ML estimates for known or invented materials:

When Cs$_2$Na$_2$PuNpBr$_{12}$ (P2$_1$/m, No. 11) is calculated with ML-r²SCAN+rVV10, the conduction-band effective mass is 23.3 m_e. We ran ML-r²SCAN+rVV10 on CsK$_7$Rb$_8$Na$_2$Li$_{14}$O$_{16}$ (P$\bar{1}$, No. 2) and found that its conduction-band effective mass is 0.49 m_e. When Au(BF4)F (P4/n) is calculated with ML-DFT (r2SCAN), the conduction-band effective mass is 3.3 m_e. We ran ML-r²SCAN+rVV10 on Na$_2$ZrSnS$_4$ (P2/c, No. 13) and found that its conduction-band effective mass is 0.84 m_e. When Si$_7$H$_{11}$Cl$_4$N$_2$Sb (C2/c, No. 15) is calculated with ML-r²SCAN+rVV10, the conduction-band effective mass is 1.54 m_e. We ran ML-r²SCAN+U on CaV$_2$O$_4$ (P$\bar{1}$, No. 2) and found that its conduction-band effective mass is 8.0 m_e. When OsTe2Cl12 (P-1) is calculated with ML-r²SCAN+rVV10, the conduction-band effective mass is 14.9 m_e. We ran ML-DFT (r2SCAN) on Tl$_2$CuNiF$_6$ (I4/mmm, No. 139) and found that its conduction-band effective mass is 4.4 m_e. We ran ML-r²SCAN+rVV10 on Li$_2$BeCl$_4$ (I$\bar{4}$2m, No. 121) and found that its conduction-band effective mass is 0.49 m_e. When La$_2$Bi$_2$O$_7$ (P2$_1$, No. 4) is calculated with ML-DFT (r2SCAN), the conduction-band effective mass is 1.77 m_e. When ordered MgTe$_{0.75}$S$_{0.25}$ (P$\bar{1}$, No. 2) is calculated with ML-r²SCAN+rVV10, the conduction-band effective mass is 0.29 m_e. We ran ML-r²SCAN+rVV10 on As$_{16}$H$_{11}$BrO (Pc, No. 7) and found that its conduction-band effective mass is 1.36 m_e. We ran ML-r²SCAN+rVV10 on MgSrTe2 (C2/m) and found that its conduction-band effective mass is 0.41 m_e. We ran ML-r²SCAN+rVV10 on SrPr$_2$Sc$_2$O$_7$ (Cmc2$_1$, No. 36) and found that its conduction-band effective mass is 1.14 m_e. We ran ML-DFT (r2SCAN) on Li$_8$ZrW$_6$N$_{12}$ (C2/m, No. 12) and found that its conduction-band effective mass is 0.72 m_e. We ran ML-r²SCAN+U+rVV10 on Tl2Mn3Cl8 (C2/m) and found that its conduction-band effective mass is 2.24 m_e.